These calculated values have been blurred a little, so none is exact

monoclinic HfO2 (P21/c), La-on-Hf substitution directly beside Y occupying one Hf site; approximate HSE06 (remark: the host may rearrange around La_Hf–Y_Hf(+1); a lower state of La_Hf–Y_Hf(+1) may be missing; the host may rearrange around La_Hf–Y_Hf(0)); location of ε(+1/0) above the valence band edge 0.66 eV
wurtzite GaN, interstitial N; approximate HSE06; transition level for +1/0 relative to the VBM 1.95 eV
2H-WSe2, Ti in place of one W atom; approximate HSE06; transition level above valence band (0/-1) 0.56 eV
BN (F-43m), nearest-neighbour configuration of Mg on the B sublattice and the H_i defect; approximate HSE06; ε(+1/0) above the valence band maximum 0.35 eV